ML estimates for possibly hypothetical materials (not first-principles results):

formula	space group	theory	ħω_p (max) [eV]
Ti3MnGa2S8	#12	ML-r2SCAN	1.38
Y4Cu5Pd3	#6	ML-r2SCAN	3.91